Output of a DFT surrogate for possibly hypothetical materials (not first-principles results)

La6Ge2PS3 (C2/m) by ML-r2SCAN+rVV10 -> root mean square (RMS) electron velocity on the Fermi surface 5.79 ×10⁵ m/s